Approximate values from a learned model (not simulated directly).

W$_{2}$NbTa$_{4}$Se$_{2}$S$_{6}$ (No. 12) | ML-r2SCAN | free-carrier plasma frequency: 2.08 eV
Y$_{3}$La$_{6}$Sb$_{3}$Se$_{5}$ (No. 164) | ML-r2SCAN+rVV10 | formation energy: -1.87 eV atom⁻¹